Crystal	Space group	Theory	Remark	Estimated gap slope with log volume [eV]
Cs2GeO3	P21/c	ML-r²SCAN	-	-4.49
Er8Sc4Hg3S7O14	Cm	ML-r²SCAN	4f levels left out	-1.40